Predictions of a model fitted to DFT for materials that may not exist (not calculations):

At the ML-r2SCAN level, LiIn5S8 (space group #216) shows a high-frequency dielectric constant ε∞ (r2SCAN) of 6.4.
At the ML-r2SCAN and HSE06 level, LuRuO4 (space group P21/c) shows a clamped-ion dielectric permittivity ε(∞) of 7.4.
According to ML-r2SCAN, Al4Ga3As3Se6 (space group #8) has a high-frequency dielectric constant ε∞ (r2SCAN) of 7.1.
According to ML-HSE06, KW3Cl9 (space group #147) has a clamped-ion dielectric permittivity ε(∞) of 3.9.
At the ML-r2SCAN level, BaB2S3O13 (space group #62) shows a high-frequency dielectric constant ε∞ (r2SCAN) of 2.5.
At the ML-r2SCAN level, Nd4Sc2TiGe2O15 (space group Pnma) shows a high-frequency dielectric constant ε∞ (r2SCAN) of 4.4.
At the ML-r2SCAN and r2SCAN+rVV10 level, Y2S3 (space group #62) shows a clamped-ion dielectric permittivity ε(∞) of 7.0.
According to ML-r2SCAN+rVV10 and HSE06, Cs2AgCuCl4 (space group Fddd) has a clamped-ion dielectric permittivity ε(∞) of 2.9.
According to ML-r2SCAN, Ag4HgGe2S7 (space group #9) has a clamped-ion dielectric permittivity ε(∞) of 7.2.
According to ML-HSE06, Pr2(I2O6)(IO3)4 (space group #14) has a clamped-ion dielectric permittivity ε(∞) of 3.6.
At the ML-r2SCAN level, stannite Ag2ZnSiS4 shows a high-frequency dielectric constant ε∞ (r2SCAN) of 5.8.
At the ML-r2SCAN level, TbGeSe3 (space group #2) shows a high-frequency dielectric constant ε∞ (r2SCAN) of 7.5.
According to ML-HSE06, Na4UMo4O16 (space group #2) has a clamped-ion dielectric permittivity ε(∞) of 3.3.
At the ML-r2SCAN level, Rb3AlF6 (space group #12) shows a high-frequency dielectric constant ε∞ (r2SCAN) of 2.0.
At the ML-HSE06 level, In2Sb2Te4CSe (space group P21/c) shows a clamped-ion dielectric permittivity ε(∞) of 14.
According to ML-PBEsol+U, K2SeS2O6 (space group #14) has a clamped-ion dielectric permittivity ε(∞) of 2.6.
At the ML-HSE06 level, TbCuW2O8 (space group I4/mcm) shows a clamped-ion dielectric permittivity ε(∞) of 4.3.
At the ML-HSE06 level, Na3LiTa4O12 (space group #5) shows a clamped-ion dielectric permittivity ε(∞) of 4.0.
According to ML-r2SCAN, KCu3Se2 (space group #12) has a high-frequency dielectric constant ε∞ (r2SCAN) of 8.
At the ML-r2SCAN+U and HSE06 level, Cd3Cu6Pd2PtO12 (space group #146) shows a clamped-ion dielectric permittivity ε(∞) of 7.2.
At the ML-HSE06 level, Ca2CdBiN (space group #11) shows a clamped-ion dielectric permittivity ε(∞) of 10.
At the ML-r2SCAN level, SrTeO4 (space group #60) shows a clamped-ion dielectric permittivity ε(∞) of 3.1.
At the ML-HSE06 level, CsSnIO6 (space group P312) shows a clamped-ion dielectric permittivity ε(∞) of 2.8.
According to ML-r2SCAN+U+rVV10 and HSE06, K7RbMn2O6 (space group #2) has a clamped-ion dielectric permittivity ε(∞) of 2.9.
At the ML-r2SCAN level, Ca3SnI8 (space group #166) shows a high-frequency dielectric constant ε∞ (r2SCAN) of 4.1.
At the ML-r2SCAN level, Ca2In2O5 (space group #62) shows a clamped-ion dielectric permittivity ε(∞) of 3.9.
According to ML-r2SCAN and r2SCAN+rVV10, Cs8Li4Ge12SbAs3 (space group #144) has a clamped-ion dielectric permittivity ε(∞) of 6.8.
At the ML-r2SCAN level, Sr2Ca3B10F40 (space group #166) shows a clamped-ion dielectric permittivity ε(∞) of 1.9.
According to ML-r2SCANh, Cu3PSe3S (space group #8) has a clamped-ion dielectric permittivity ε(∞) of 10.
According to ML-r2SCAN, ErNbTe2S2 (space group #4) has a clamped-ion dielectric permittivity ε(∞) of 11.
According to ML-r2SCAN, Sc2Zr2O7 (space group #38) has a high-frequency dielectric constant ε∞ (r2SCAN) of 4.7.
According to ML-HSE06, Al5As3Se3 (space group #25) has a clamped-ion dielectric permittivity ε(∞) of 6.6.